These calculated values have been blurred a little, so none is exact

| formula | system | functional | ε(0/-2) referenced to the valence band edge [eV] |
|---|---|---|---|
| cubic Sc2O3 | one H atom in an interstitial position immediately neighbouring Mg on the Sc sublattice | approximate HSE06 | 3.95 |